# Surrogate-model predictions for real and hypothetical materials (not first-principles results)

[ML-r²SCAN] tetragonal RbTcF8 [P4/nmm]: predicted E_gap = 1.22 eV
[ML-r²SCAN] tetragonal CsNpF8 [P4/nmm]: formation energy per atom = -2.93 eV/atom